Surrogate-model predictions

| compound | symmetry | case | theory | result |
|---|---|---|---|---|
| zinc-blende SiGe | F-43m | nearest-neighbor pair of a F interstitial and substitutional Sb on the Si sublattice, an ordered alloy | ML-HSE06 | fixed-charge binding energy (q = 0) 0.41 eV |
| In0.5Ga0.5As, with In and Ga in alternate (001) planes (the real alloy is mostly random) | - | complex of B substituting for Ga and a vacancy left by a missing Ga atom at nearest-neighbour separation | ML-estimated HSE06 | defect-pair binding energy for B_Ga(0) + v_Ga(-1) → B_Ga–v_Ga(-1) 0.07 eV |
| monoclinic HfO2 | - | interstitial Ni atom immediately neighbouring S on the O sublattice | ML-estimated HSE06 | binding energy for S_O(+6) + Ni_i(+2) → S_O–Ni_i(+8) -2.1 eV |
| α-GaN | - | Fe on Ga's site next to Ni on Ga's site | surrogate HSE06 | binding energy (positive if they attract) (between neutral defects) 0.25 eV |
| hexagonal GeO2 | - | La_Ge substitutional defect and a single N atom replacing O on neighbouring sites | surrogate HSE06 | Fermi-level-dependent binding energy at the conduction band's bottom -1.13 eV |
| C | Fd-3m | first-neighbour pair formed by the Zn-on-C substitution and a vacant C site | surrogate HSE06 | charge-neutral pair binding energy 7.87 eV |
| alpha-Al2O3 | R-3c | Mn atom occupying an Al site paired with substitutional W on the Al sublattice | ML-estimated HSE06 | neutral binding energy 2.61 eV |
| zinc-blende InP | F-43m | nearest-neighbour pair of F substituting for P and a single Co interstitial | ML-predicted HSE06 | binding energy (attraction positive) for F_P(0) + Co_i(+1) → F_P–Co_i(+1) 0.74 eV |
| BN | F-43m | complex of lithium at a boron site and a zirconium atom occupying a boron site | ML-estimated HSE06 | stabilization energy of the pair in Li_B(-2) + Zr_B(+1) → Li_B–Zr_B(-1) 1.8 eV |
| zinc-blende GaP | F-43m | Zn substituting for Ga adjacent to C substituting for Ga | ML-predicted HSE06 | binding energy (positive if they attract) (C_Ga(-1) + Zn_Ga(-1) → C_Ga–Zn_Ga(-2)) -0.15 eV |
| low quartz (SiO2) | - | Ca at a Si site paired with Zr substituting for Si | estimated HSE06 | binding energy of the pair in charge state -1 0.48 eV |
| periclase (MgO) | - | Al on Mg's site next to interstitial Cr | ML-predicted HSE06 | binding energy for Al_Mg(+1) + Cr_i(+3) → Al_Mg–Cr_i(+4) -1.1 eV |